Surrogate-model predictions

- P6_3/mmc Zr(10-11) deposited on R-3 CaMgC2O6(21-34): estimated r2SCAN+rVV10 (remark: this method failed a lab check: work of separation) work per unit area to separate the interface into two free surfaces 1.23 J/m2
- Pm-3m VTc(111) deposited on P6_3/mmc V2AlC(0001): estimated r2SCAN+rVV10 work per unit area to separate the interface into two free surfaces 4.99 J/m2
- I4_1/amd ScVO4(101) deposited on F-43m InSb(110): estimated r2SCAN+rVV10 work per unit area to separate the interface into two free surfaces 0.46 J/m2
- P63/mmc Ti2AlC(0001) on R-3m Sb2Te2Se(0001): estimated r2SCAN+rVV10 (remark: this method failed a lab check: work of separation) work per unit area to separate the interface into two free surfaces 2.51 J/m2
- P6_3/mmc C(0001) deposited on R-3m KNdTe2(0001): estimated r2SCAN+rVV10 (remark: this method failed a lab check: work of separation) work per unit area to separate the interface into two free surfaces 0.24 J/m2
- Pm-3m ThRh3(110) deposited on I4/mcm W5Si3(110): estimated r2SCAN+rVV10 work per unit area to separate the interface into two free surfaces 5.06 J/m2
- Fd-3m ZnAl2O4(110) on P31c Ge3N4(10-10): estimated r2SCAN+rVV10 work per unit area to separate the interface into two free surfaces 2.93 J/m2
- P63/mmc V2AlC(10-10) on I4/mcm CuAl2(211): estimated r2SCAN+rVV10 work per unit area to separate the interface into two free surfaces 2.5 J/m2
- Fm-3m K2S(110) deposited on Pm-3m CsBr(110): estimated r2SCAN+rVV10 work per unit area to separate the interface into two free surfaces 0.29 J/m2
- I4/mmm K2MgH4(001) deposited on R-3m NaTmS2(10-14): estimated r2SCAN+rVV10 work per unit area to separate the interface into two free surfaces 0.61 J/m2
- P-43m Cu3TaSe4(100) deposited on Fd-3m MgIn2S4(100): estimated r2SCAN+rVV10 work per unit area to separate the interface into two free surfaces 0.49 J/m2
- Fm-3m Cu(110) deposited on Pnma Ni2Si(001): estimated r2SCAN+rVV10 work per unit area to separate the interface into two free surfaces 4.16 J/m2
- Fm-3m Ni(100) on P6/mmm TaB2(10-11): estimated r2SCAN+rVV10 work per unit area to separate the interface into two free surfaces 4.13 J/m2
- I-4 Ti3Ge(101) on I4/mcm Ba3SiO5(110): estimated r2SCAN+rVV10 (remark: this method failed a lab check: work of separation) work per unit area to separate the interface into two free surfaces 2.11 J/m2
- Pm-3m LaSn3(100) on Pm-3n Mo3Si(110): estimated r2SCAN+rVV10 work per unit area to separate the interface into two free surfaces 3.38 J/m2
- P-6m2 NbN(10-10) on Ia-3 Pr2O3(100): estimated r2SCAN+rVV10 (remark: this method failed a lab check: work of separation) work per unit area to separate the interface into two free surfaces 1.27 J/m2
- I4/mmm In(101) deposited on Fm-3m Rh(100): estimated r2SCAN+rVV10 work per unit area to separate the interface into two free surfaces 3.55 J/m2
- P6/mmm FeSn(0001) deposited on Ibam SiS2(100): estimated r2SCAN+rVV10 (remark: this method failed a lab check: work of separation) work per unit area to separate the interface into two free surfaces 1.51 J/m2
- C2/c CaAl4O7(100) on P42/mnm MgF2(101): estimated r2SCAN+rVV10 work per unit area to separate the interface into two free surfaces 0.98 J/m2
- C2/c Nb2O5(001) on Pna21 MgSiN2(100): estimated r2SCAN+rVV10 work per unit area to separate the interface into two free surfaces 1.74 J/m2
- Fd-3m ZrW2(100) deposited on I4/mcm Ta2B(001): estimated r2SCAN+rVV10 work per unit area to separate the interface into two free surfaces 5.11 J/m2
- F-43m ZnS(110) deposited on P4mm PbTiO3(100): estimated r2SCAN+rVV10 work per unit area to separate the interface into two free surfaces 0.73 J/m2
- P4/mbm V3B2(110) deposited on R-3m RbSmS2(10-14): estimated r2SCAN+rVV10 (remark: this method failed a lab check: work of separation) work per unit area to separate the interface into two free surfaces 2.13 J/m2
- P-3m1 PtTe2(0001) deposited on Pm-3n Mo3Ga(100): estimated r2SCAN+rVV10 work per unit area to separate the interface into two free surfaces 2.41 J/m2
- P63/mmc Re(0001) on R-3m TlBiTe2(0001): estimated r2SCAN+rVV10 (remark: this method failed a lab check: work of separation) work per unit area to separate the interface into two free surfaces 0.77 J/m2
- Pm-3m HoRh(111) on Fm-3m NdSe(100): estimated r2SCAN+rVV10 work per unit area to separate the interface into two free surfaces 2.11 J/m2
- P4/mmm TiAlN2(110) [rock salt (100)] deposited on I-42d CuAlTe2(001): estimated r2SCAN+rVV10 (remark: this method failed a lab check: work of separation) work per unit area to separate the interface into two free surfaces 0.65 J/m2
- R-3m B13C2(01-12) deposited on P6_3/mmc Hf(10-10): estimated r2SCAN+rVV10 work per unit area to separate the interface into two free surfaces 5.68 J/m2
- Pm-3m YMg(110) on R-3c Al2O3(01-12): estimated r2SCAN+rVV10 (remark: this method failed a lab check: work of separation) work per unit area to separate the interface into two free surfaces 1.51 J/m2
- Pm-3m NdZn(111) deposited on P-3m1 Ni2In3(01-11): estimated r2SCAN+rVV10 work per unit area to separate the interface into two free surfaces 2.29 J/m2
- Pbcn W2C(010) deposited on Pm-3m TbHg(111): estimated r2SCAN+rVV10 work per unit area to separate the interface into two free surfaces 3.94 J/m2
- P6/mmm VB2(10-12) deposited on P-3m1 Ag2F(10-10): estimated r2SCAN+rVV10 work per unit area to separate the interface into two free surfaces 3.28 J/m2